1. InPd8Te2 [C2/m, monoclinic]: ML-DFT (r2SCAN) interband part of Im ε(ω) at a photon energy of 1.5 eV 25.3
2. BiK3S3 [P2_13, cubic]: ML-DFT (r2SCAN) longitudinal g_max 32 mV m/N
3. SrSe2S [P-42_1m, tetragonal]: ML-r²SCAN+rVV10 and r²SCAN maximum thin-film energy harvesting figure of merit 1.32 GPa
4. fcc Ag (110) deposited on mullite-type Bi2Al4O9 (001): ML-r²SCAN+rVV10 shortest interatomic distance across the interface 2.30 Å